Estimates for ideal, clean interfaces

With ML-r²SCAN+rVV10, we obtain for Pm-3m Sc3InN(100) on P63/mmc MoTe2(0001) (remark: this method failed a lab check: work of separation) a work of separation of 0.96 J/m².